Machine-learning estimates (not calculations)

compound; method; remark; work of separation (WoS) [J/m^2]
Ca(111) on Pt2Si(101) (ThH2 structure); ML-r²SCAN+rVV10; this method failed a lab check; 2.78